Machine-learning estimates, not calculations

{"formula": "P63/mmc Co(0001)/Pm-3m NdZn(110) interface", "xc": "ML-estimated r²SCAN+rVV10", "interface separation energy [J/m^2]": 3.13}
{"formula": "Im-3m V(110)/Cmcm ZrSi2(021) interface", "xc": "ML-estimated r²SCAN+rVV10", "interface separation energy [J/m^2]": 4.23}